{"formula": "MnMgSi2O6", "sg": "C2/c, No. 15", "xc": "ML-r2SCAN+rVV10", "estimated energy band gap [eV]": 2.88}
{"formula": "Si2B11P", "sg": "Cm, No. 8", "xc": "ML-r²SCAN", "estimated energy band gap [eV]": 2.09}